Surrogate-model predictions

YVO$_{4}$(110) (zircon structure)–Sc(0001) interface
functional: ML-estimated r2SCAN+rVV10
remark: this method failed a lab check: a work of adhesion's change between two substrates
work of separation: 2.49 J/m²

Cmcm CrB(111) on P63/mmc BaAgSb(10-10)
functional: ML-estimated r2SCAN+rVV10
remark: this method failed a lab check: work of separation
work of separation: 1.39 J/m²